| crystal | space group | case | functional | remark | result |
|---|---|---|---|---|---|
| β-Al1.25Ga0.75O3/β-Al0.5In0.25Ga1.25O3 on β-AlGaO3(−201) | - | - | an ML model of a dielectric-dependent hybrid+SOC | this method failed a lab check | valence band offset (β-Al₁.₂₅Ga₀.₇₅O₃ relative to β-Al₀.₅In₀.₂₅Ga₁.₂₅O₃) -0.52 eV |
| hexagonal VCrC | P6̄2m, no. 189 | - | ML-DFT (r2SCAN) | - | mean linear CTE at room temperature 5.6 ppm/°C |
| monoclinic RbScZnS₂O | Pc, no. 7 | - | ML-DFT (r2SCAN) | - | ε_elec from r2SCAN 4.30 |
| orthorhombic Y₃GaSi₃ | Imm2, no. 44 | Si/Y site exchange, charge: 0 | ML-DFT (r2SCAN) | - | antisite pair formation energy (nearby sites) 4.61 eV |
| InSnBiPb3Au2S8 | R3m | - | ML-r2SCAN, without spin-orbit coupling, over all directions | - | electron effective mass 0.33 m_0 |
| double-layer CaZrBr₆ | - | - | ML-r2SCAN+rVV10 | this method failed a lab check | work of separation 0.205 J/m2 |
| amorphous Ti0.8Hf0.2O2 on monolayer MoS2 | - | - | ML-r2SCAN with hybrid band edges | a learned potential made the glass; this method failed a lab check | ΔEc (Ti₀.₈Hf₀.₂O₂ relative to MoS₂) 0.64 eV |
| β-(AlₓGa₁₋ₓ)₂O₃ (x = 0.375)/β-Al₁.₂₅In₀.₅Ga₀.₂₅O₃ heterojunction grown on β-AlIn₀.₂₅Ga₀.₇₅O₃(010) | - | - | an ML model of a dielectric-dependent hybrid+SOC | this method failed a lab check | valence band offset (β-Al₀.₇₅Ga₁.₂₅O₃ relative to β-Al₁.₂₅In₀.₅Ga₀.₂₅O₃) 0.16 eV |
| InₓAl₁₋ₓAs (x = 0.3125)/InₓGa₁₋ₓAs (x = 0.0625) heterojunction grown on GaAs(001) | - | - | ML-HSE06+SOC | this method failed a lab check | conduction band offset (In₀.₀₆₂₅Ga₀.₉₃₇₅As relative to In₀.₃₁₂₅Al₀.₆₈₇₅As) -0.30 eV |
| monoclinic C₁₂H₁₂N₂O₄Cr₂ | C2/c, no. 15 | - | ML-hybrid DFT (HSE06) | - | predicted Eg 3.97 eV |
| Cs3Cd4F12 | Im-3 | - | ML-DFT (r2SCAN) | - | predicted Eg 0.00 eV |
| KCd2Br5 | P21/m | - | ML-r2SCAN+rVV10 | - | hole effective mass 2.58 m_0 |
| orthorhombic PNF₂ | Cmc2₁, no. 36 | O incorporated on the N sublattice | ML-r2SCAN+rVV10 with HSE06 band edges | further charges may be stable | E(−/0) - E_VBM 4.19 eV |
| orthorhombic Rb₃ReO₅ | Cmcm, no. 63 | - | ML-hybrid DFT (HSE06) | - | predicted Eg 4.05 eV |
| orthorhombic CaMnSnO₄ | Pmc2₁, no. 26 | - | ML-r2SCAN+U | - | predicted Eg 1.35 eV |
| tetragonal Pt₈In (211) surface | I4/mmm, no. 139 | - | ML-DFT (r2SCAN) | - | surface energy 1.79 J/m2 |
| cubic LiZnP(110) deposited on tetragonal Zn₃P₂(100), coincidence cell 2 | - | - | ML-r2SCAN+rVV10 with HSE06 band edges | - | valence band offset (LiZnP relative to Zn₃P₂) -0.29 eV |
| In0.1875Al0.125Ga0.6875As0.5P0.5/In0.9375Ga0.0625P on GaAs(001) | - | - | ML-HSE06+SOC | this method failed a lab check | conduction band offset (In₀.₉₃₇₅Ga₀.₀₆₂₅P relative to In₀.₁₈₇₅Al₀.₁₂₅Ga₀.₆₈₇₅As₀.₅P₀.₅) -0.37 eV |
| monoclinic KCuF₃ (001) surface | P2₁/c, no. 14 | from the bulk band edges | ML-hybrid DFT (HSE06) | - | ionization potential (IP) 7.18 eV |
| glassy (Al₂O₃)₀.₆₃₆(Ta₂O₅)₀.₁₈₂(SiO₂)₀.₁₈₂ | - | - | ML-DFT (r2SCAN) | a learned potential made the glass | predicted band gap (tail states included) 3.94 eV |
| monoclinic Si₆O₇Cl₁₀ | P2₁/m, no. 11 | - | ML-r2SCAN+rVV10 | - | predicted Eg 6.14 eV |
| monolayer WSi2N4 on TiC(100) | - | - | ML-r2SCAN+rVV10 with HSE06 band edges | this method failed a lab check | n-SBH 1.39 eV |
| glassy (ZrO₂)₀.₉₈(Ta₂O₅)₀.₀₂ | - | - | ML-r2SCAN+rVV10 | a learned potential made the glass | Young's modulus 139 GPa |
| tetragonal YRh₄Al₈ | I4/mmm, no. 139 | - | ML-BEEF-vdW | - | ΔHf -0.87 eV atom⁻¹ |
| hexagonal Zn(0001)/tetragonal BaSe₃(100) stack | - | - | ML-r2SCAN+rVV10 with HSE06 band edges | this method failed a lab check | n-SBH 0.54 eV |
| AgW4N6 | P-6m2 | - | ML-DFT-PBEsol | - | resistivity ρ at 300 K 49 μΩ cm |
| double-layer VPS₃ | - | - | ML-r2SCAN+rVV10 | this method failed a lab check | work of separation 0.264 J/m2 |
| cubic Cu₁₂GeV₄Se₁₆ | I4̄3m, no. 217 | - | ML-DFT (r2SCAN) | - | predicted Eg 0.29 eV |
| C4H8AgFN8 | P-1 | - | ML-r2SCAN+rVV10 | - | predicted Eg 3.69 eV |
| cubic NaF(100) deposited on 6H SiC(101̄0) | - | - | ML-r2SCAN+rVV10 with HSE06 band edges | - | valence band offset (NaF relative to SiC) -4.52 eV |
| amorphous Ge11Ga12Se51Te26 | - | - | ML-r2SCAN+D3 | a learned potential made the glass | predicted energy gap excluding band tails 1.26 eV |
| rhombohedral Sr₂Pr₃ (0001) surface | R3̄m, no. 166 | - | ML-DFT-PBEsol | - | electron work function 2.76 eV |